Estimates, from a fitted model

# ML-estimated volume per atom [Å^3]; ML-estimated incompressibility [GPa]; ML-estimated formation enthalpy [eV/atom]; ML-estimated highest phonon frequency [cm-1]; ML-estimated characteristic Debye temperature [K]
KS3: 26.0 14.7 -0.63 505 220
Cs₄Nb₃Si₂Te₇: 35.9 19.6 -0.79 423 130
EuPd4: 17.72 129 -0.49 209 240
ZnK20Se2N2O14 (P21/c): 20.6 30.0 -1.4 809 270
Cr3AlTi7H4O (P-1): 11.51 153 -0.64 1041 550
Cs₂Mn₂NiO₆: 16.61 50 -1.8 717 280
In₂MgTe₄: 34.4 26.2 -0.59 244 170
InAl₂Te₃: 30.1 25.0 -0.50 360 180
ScBH₁₀C₂: 9.38 16.8 -0.24 3251 380
Ba₆Na₂P₁₂Pb₃O₄₀: 14.42 54 -2.7 1178 340
BaCa₄P₄Br₂O₁₄: 14.55 72 -3.1 1137 420
NbRu3: 14.49 264 -0.18 212 430
Bi5Pb2BrO9: 18.57 43.6 -1.2 580 200
orthorhombic Na₂.₅₅Ag₀.₄₅Cd₂BiO₆ (Fddd): 13.78 84 -1.3 584 310
Zn₁₂Ni: 14.31 93 -0.12 240 330
Ba₂GaFeO₅: 15.44 99 -2.5 754 370
ZnHOCl: 14.73 33.4 -1.4 2406 270
Na₀.₉₆Ti₁.₈₅Rh₀.₁₅O₄: 11.67 127 -3.0 848 550
Co₂KHO₄: 10.98 97 -1.4 1459 460
CsV2H8RhOF5: 11.47 29.7 -1.5 2083 290
ScSF: 17.34 78 -3.1 445 440
Rb₂Si₄O₉: 13.20 85 -3.0 1131 540
Tb₉Si₅Bi₅: 26.0 71 -0.9 315 240
VPdSeO₅F: 13.39 41.6 -1.5 997 290